Surrogate-model predictions

Q: What does ML-predicted r2SCAN+rVV10 give for Ir(001) on NaTaO$_3$(120) (orthorhombic perovskite type) (remark: this method failed a lab check: a work of adhesion's change between two substrates)?
A: The work of separation (WoS) is 1.34 J m-2.